1. AlPtIrMg (F4̄3m, #216): ML-r2SCAN formation energy -0.87 eV per atom
2. Sn₃Co₂Ca₃ (C2/m, #12): ML-r2SCAN formation energy -0.38 eV per atom
3. Li₂KRbO₂ (C2/m, #12): ML-r2SCAN+rVV10 formation energy -1.57 eV per atom
4. ordered Pd₃In₀.₅Ga₀.₅ (P4/mmm, #123): ML-r2SCAN formation energy -0.44 eV per atom
5. Cu₄Au₃Ca₂Ge₂ (Cmmm, #65): ML-r2SCAN formation energy -0.35 eV per atom
6. Cu₃Zn₂Nb₄O₁₅ (Cm, #8): ML-r2SCAN formation energy -2.13 eV per atom
7. Ge4Te3Se4 (P-3): ML-r2SCAN+rVV10 formation energy -0.12 eV per atom
8. GaZn₂AgSe₄ (Cm, #8): ML-HSE06+D3 formation energy -0.62 eV per atom
9. Sc₂CaK₇B₁₅O₃₀ (R32, #155): ML-r2SCAN formation energy -2.73 eV per atom
10. CrEr₃S₆ (Pnnm, #58): ML-HSE06 formation energy -2.02 eV per atom
11. In₂Zn₂HgCl₆ (P1̄, #2): ML-r2SCAN+rVV10 formation energy -1.10 eV per atom
12. CdScTlBr₆ (P312, #149): ML-r2SCAN+rVV10 formation energy -1.40 eV per atom
13. CuGe₃ (Ccce, #68): ML-r2SCAN formation energy 0.17 eV per atom
14. ZnMn₂SrF₈ (P1̄, #2): ML-r2SCAN+U formation energy -3.14 eV per atom
15. CuNi₂Si₂ (Cmcm, #63): ML-r2SCAN formation energy -0.33 eV per atom
16. Mo₆CdTa₂Pa₃O₃₀ (R3, #146): ML-r2SCAN formation energy -2.63 eV per atom
17. AlSiTe₃ (P3̄1m, #162): ML-r2SCANh formation energy -0.37 eV per atom
18. ZnP₂O₆ (C2/c, #15): ML-r2SCAN+rVV10 formation energy -2.26 eV per atom
19. NiCrO₇Te (P1, #1): ML-r2SCAN+U formation energy -1.29 eV per atom
20. RuAg₄Co₃Be₅Hf₅ (R3m, #160): ML-r2SCAN formation energy -0.22 eV per atom
21. C₈H₁₅N₅S₈ (P4/m, #83): ML-r2SCAN+rVV10 formation energy -0.04 eV per atom
22. Mg₂CuBTe₄ (I4̄, #82): ML-r2SCAN formation energy -0.41 eV per atom
23. Pd₉V₂Co (R3̄m, #166): ML-r2SCAN formation energy -0.14 eV per atom
24. CrZnLiF₆ (P3̄1c, #163): ML-r2SCAN+U formation energy -2.95 eV per atom